Estimates for ideal, clean interfaces

ML-estimated r2SCAN+rVV10 predicts that P42/mnm RuO2(110) on P63/mmc BN(0001) (remark: this method failed a lab check: work of separation) has a work of separation of 0.47 J/m².